Machine-learning estimates, not calculations

estimated HSE run on α-quartz SiO2 in P3221, K on Si's site next to S on O's site finished: binding energy of the complex (positive means attraction) for (K_Si-S_O)^{+1} formed from K_Si^{+1} + S_O^{0} = 5.26 eV